Approximate values from a learned model:

Formula & Space group & Functional & Lowest-energy plasmon [eV] \\
\hline
Al5CoMg & P-1 & ML-r2SCAN & 15.9 \\
Ga2Y4GeN & P-3m1 & ML-r2SCAN & 13.6 \\
Cu3GaLa2Sr4 & Immm & ML-r2SCAN & 9.9 \\
ZnNi5BaP2 & P4/mmm & ML-r2SCAN & 13.3 \\